None of the values below was calculated or measured; each is a machine-learned estimate of what the named method would yield. Some random noise has been added.

For a nearest-neighbor Ni<sub>Si</sub>–B<sub>Ge</sub> pair in zinc-blende Si<sub>0.5</sub>Ge<sub>0.5</sub> (ordered mixed crystal), the E<sub>b</sub> (neutral defects, energy cost of separating the pair) at the estimated HSE06 level of theory is 0.3 eV.
Estimated segregation energy (negative when the best interface site is more stable than a site inside the semiconductor) for Nb on Ge(111) with interstitial Ta at the interface (remark: an idealized interface) (estimated r²SCAN): -3.9 eV.
In the case of the defect in diamond cubic Si (Fd-3m) made by adding interstitial Zn to the dopant-decorated vacancy Be2V (remark: all defects neutral), the binding energy of the added interstitial from estimated HSE06 is 3.3 eV.
Entry for the P-on-Si substitution at the interface between Sr5Ge3 and Si(110) (remark: an idealized interface): estimated r²SCAN segregation energy (energy change on moving the dopant from inside the semiconductor to its most stable interface site) = -1.8 eV.
Entry for Sn(100)/Al2O3(0001) (corundum type) with O impurities at 1.0e15 cm⁻² between film and substrate (remark: this method failed a lab check: a work of adhesion's change between two substrates): estimated r2SCAN+rVV10 relaxed interfacial work of separation = about 1.52 J/m2.
The table lists the estimated r²SCAN relaxed work of separation (cost per unit area of detaching the film, with the impurity on the more favourable face) for Co(0001) bonded to SrO-terminated cubic perovskite-structured SrTiO3(001) with an amount of O equivalent to 2/3 ML in between (remark: not checked against measurements) as 0.69 J/m2.
